Surrogate-model predictions

Formula  Theory  Remark  Result
tetragonal Rb₂HgO₂(001) deposited on tetragonal Cu₂ZnSnSe₄(100)  ML-estimated r2SCAN+rVV10  -  work of separation per unit area 0.28 J/m²
orthorhombic ZrGe₂(021) deposited on rutile RuO₂(110)  ML-estimated r2SCAN+rVV10  -  work of separation per unit area 2.23 J/m²
film of Pt₃Sn(111) on TaN(11−20) (ε-TaN structure)  ML-estimated r2SCAN+rVV10  this method has passed no lab check, and failed one on pairs that react  interface separation energy 1.46 J/m²
hexagonal Mg(0001) deposited on hexagonal AlN(0001)B  ML-estimated r2SCAN+rVV10  this method failed a lab check: work of separation  work of separation per unit area 2.16 J/m²
cubic DyH₂(111) deposited on orthorhombic Cu₂SnTe₃(101)  ML-estimated r2SCAN+rVV10  -  work of separation per unit area 1.21 J/m²
tetragonal Nb₅Te₄(110) deposited on trigonal MgCl₂(0001)  ML-estimated r2SCAN+rVV10  this method failed a lab check: work of separation  work of separation per unit area 0.14 J/m²
cubic HfB₁₂(111) deposited on hexagonal Mg(0001)  ML-estimated r2SCAN+rVV10  -  work of separation per unit area 4.06 J/m²
cubic AcH₂(111) deposited on orthorhombic TiGe₂(010)  ML-estimated r2SCAN+rVV10  -  work of separation per unit area 1.57 J/m²
Cmmm Ta5B6(010) on P42/mnm CrO2(101)  ML-estimated r2SCAN+rVV10  -  work of separation per unit area 2.69 J/m²
pyrite-type PdAs₂(100) deposited on fcc Al(110)  ML-estimated r2SCAN+rVV10  -  work of separation per unit area 1.7 J/m²
antifluorite Rh₂P(100) deposited on tetragonal MgAs₄(100)  ML-estimated r2SCAN+rVV10  this method failed a lab check: work of separation  work of separation per unit area 2.98 J/m²
marcasite-type CuSe₂(001) deposited on rhombohedral Sr₂NBr(10-11)  ML-estimated r2SCAN+rVV10  this method failed a lab check: work of separation  work of separation per unit area 1.19 J/m²
FeB-type ZrGe(001) deposited on orthorhombic Ba₂ZnSb₂(110)  ML-estimated r2SCAN+rVV10  this method failed a lab check: work of separation  work of separation per unit area 0.97 J/m²
Fm-3m Ac(111) on R-3 CrGeTe3(0001)  ML-estimated r2SCAN+rVV10  this method failed a lab check: work of separation  work of separation per unit area 1.47 J/m²
hexagonal WC(11-20) deposited on cubic Rb₂Se(111)  ML-estimated r2SCAN+rVV10  this method failed a lab check: work of separation  work of separation per unit area 1.17 J/m²
tetragonal NbPd₃(001) deposited on scheelite-type SrZnF₄(001)  ML-estimated r2SCAN+rVV10  this method failed a lab check: work of separation  work of separation per unit area 1.82 J/m²
P63/mmc Tc(10-10) on I-42d AgAlSe2(110)  ML-estimated r2SCAN+rVV10  this method failed a lab check: work of separation  work of separation per unit area 2.15 J/m²
bcc Li(110) deposited on orthorhombic SrHfO₃(001)  ML-estimated r2SCAN+rVV10  this method failed a lab check: work of separation  work of separation per unit area 1.13 J/m²
D022 NbGa₃(001) deposited on A15 Nb₃Au(111)  ML-estimated r2SCAN+rVV10  -  work of separation per unit area 3.39 J/m²
cubic MgS(100) deposited on cubic MgRh₂O₄(100)  ML-estimated r2SCAN+rVV10  -  work of separation per unit area 1.52 J/m²
orthorhombic Ta₅B₆(010) deposited on tetragonal YB₄(001)  ML-estimated r2SCAN+rVV10  -  work of separation per unit area 3.37 J/m²
C2/m TaAs2(20-1) on Im-3m Mo(100)  ML-estimated r2SCAN+rVV10  -  work of separation per unit area 3.71 J/m²
hexagonal LaCu₂(10-11) deposited on hexagonal Zn(0001)  ML-estimated r2SCAN+rVV10  -  work of separation per unit area 1.95 J/m²
rhombohedral Ni₃S₂(01-12) deposited on cubic Ge(110)  ML-estimated r2SCAN+rVV10  this method failed a lab check: work of separation  work of separation per unit area 2.42 J/m²
cubic TiN(100) deposited on cubic HfRu(111)  ML-estimated r2SCAN+rVV10  -  work of separation per unit area 2.63 J/m²
film of Sn(100) on Al-terminated Ti₃AlC₂(0001) (312 MAX type)  ML-estimated r2SCAN+rVV10  this method has passed no lab check, and failed one on pairs that react  interface separation energy 1.53 J/m²
orthorhombic Cu₂GeTe₃(010) deposited on orthorhombic GeS(100)  ML-estimated r2SCAN+rVV10  this method failed a lab check: work of separation  work of separation per unit area 0.33 J/m²
B2 ErMg(110) deposited on orthorhombic NiSi(001)  ML-estimated r2SCAN+rVV10  -  work of separation per unit area 3.23 J/m²
rhombohedral Bi(01-15) deposited on body-centered tetragonal In(001)  ML-estimated r2SCAN+rVV10  -  work of separation per unit area 0.69 J/m²
I-4 ZnGa2S4(100) on P42/nmc ZrO2(001)  ML-estimated r2SCAN+rVV10  -  work of separation per unit area 0.66 J/m²
Im-3m Nb(110) on P63/mcm Zr5Si3(10-10)  ML-estimated r2SCAN+rVV10  -  work of separation per unit area 4.5 J/m²
rhombohedral RbSmSe₂(10-14) deposited on cubic TiPtGe(110)  ML-estimated r2SCAN+rVV10  -  work of separation per unit area 1.22 J/m²